CsLiVCu2P2S9 in I-42d
functional: ML-r²SCAN
electronic dielectric constant: 5.06

BeCoNbTiZn<sub>2</sub> in P6<sub>3</sub>mc
functional: ML-r²SCAN
estimated band gap E<sub>g</sub>: 0.00 eV